Surrogate-model predictions

Compound  Functional  Remark  Work of separation [J/m²]
β-Co (110) deposited on hexagonal NbN (10-11)  ML-predicted r²SCAN+rVV10  -  3.83
hexagonal ZrNi3 (10-10) deposited on tetragonal Th2N2Te (102)  ML-predicted r²SCAN+rVV10  this method failed a lab check: work of separation  2.05
body-centered cubic Ta (110) deposited on monoclinic Te2O5 (001)  ML-predicted r²SCAN+rVV10  this method failed a lab check: work of separation  3.73
hexagonal PtSn (10-11) deposited on hexagonal Hf (10-10)  ML-predicted r²SCAN+rVV10  -  4.01
α-Ti3SiC2 (0001) deposited on full-Heusler Co2FeAl (110)  ML-predicted r²SCAN+rVV10  -  4.7
tetragonal NbAs (001) deposited on cubic SrO (100)  ML-predicted r²SCAN+rVV10  this method failed a lab check: work of separation  1.26
chalcopyrite-type CuPN2 (100) deposited on trigonal CaI2 (0001)  ML-predicted r²SCAN+rVV10  -  0.42
orthorhombic ScSi (010) deposited on monoclinic CaGa4O7 (110)  ML-predicted r²SCAN+rVV10  this method failed a lab check: work of separation  2.27
P-31m BaSb2O6(11-20) on R-3m Ge4As2Te7(0001)  ML-predicted r²SCAN+rVV10  -  0.33
ζ-Fe2N-type V2C (010) deposited on quartz-type AlAsO4 (0001)  ML-predicted r²SCAN+rVV10  this method failed a lab check: work of separation  3.29
cubic AlAs (110) deposited on orthorhombic ZnGeN2 (010)  ML-predicted r²SCAN+rVV10  -  1.66
P213 PdGa(110) on P-3m1 Ti2O(0001)  ML-predicted r²SCAN+rVV10  -  3.92
Ir(111) on HfN(001) (rock salt structure)  ML-predicted r²SCAN+rVV10  this method has passed no lab check, and failed one on pairs that react  4.35
hexagonal LaCu2 (10-11) deposited on hexagonal Ti (10-11)  ML-predicted r²SCAN+rVV10  -  2.88
tetragonal VNi3 (101) deposited on SiO2 (101) [P41212]  ML-predicted r²SCAN+rVV10  this method failed a lab check: work of separation  2.65
Si2N2O (110) (sinoite type) covered by Ti (0001)  ML-predicted r²SCAN+rVV10  this method failed its lab check  3.14
cubic ZnAl2O4 (100) deposited on cubic RuS2 (100)  ML-predicted r²SCAN+rVV10  -  1.77
body-centered cubic V (100) deposited on hexagonal Cr2AlC (10-10)  ML-predicted r²SCAN+rVV10  -  3.66
V(110) on WSi2(101) (molybdenum disilicide structure)  ML-predicted r²SCAN+rVV10  this method has passed no lab check, and failed one on pairs that react  4.55
P-421m BaS3(001) on P63/mmc CaIn2P2(0001)  ML-predicted r²SCAN+rVV10  -  1.14
B2 SmRh (100) deposited on cubic Laves phase PrMg2 (110)  ML-predicted r²SCAN+rVV10  -  3.22
tetragonal TiGa3 (112) deposited on tetragonal BiOF (001)  ML-predicted r²SCAN+rVV10  this method failed a lab check: work of separation  0.92
Fd-3m ScNi2(110) on P63/mmc Os(0001)  ML-predicted r²SCAN+rVV10  -  4.91
cubic ZrC (100) deposited on cubic Laves phase MgCu2 (100)  ML-predicted r²SCAN+rVV10  -  2.36
rock-salt NbN (100) deposited on B1 ThSe (100)  ML-predicted r²SCAN+rVV10  -  1.28
cubic CaSe (100) deposited on rhombohedral perovskite CsGeI3 (11-20)  ML-predicted r²SCAN+rVV10  -  0.23
matlockite-type PbBrF (001) deposited on cubic BaSe (100)  ML-predicted r²SCAN+rVV10  -  0.27
rhombohedral CuInO2 (01-12) deposited on wurtzite-stannite Cu2CdSiS4 (010)  ML-predicted r²SCAN+rVV10  -  0.71
Cu3Au-type HfIr3 (100) deposited on tetragonal TiAl3 (112)  ML-predicted r²SCAN+rVV10  -  5.35
rhombohedral PdCoO2 (0001) deposited on hexagonal YSi2 (10-11)  ML-predicted r²SCAN+rVV10  -  4.4
orthorhombic Ba2ZnAs2 (010) deposited on cubic RuGe (100)  ML-predicted r²SCAN+rVV10  -  1.88
tetragonal TiAl (110) deposited on trigonal La2O2Se (01-11)  ML-predicted r²SCAN+rVV10  this method failed a lab check: work of separation  1.38